| formula | symmetry | case | method | remark | trap level Et − Ev (0/−) [eV] |
|---|---|---|---|---|---|
| FeIrF6 | R-3, rhombohedral | Va_F | ML-HSE | further charges may be stable | 2.03 |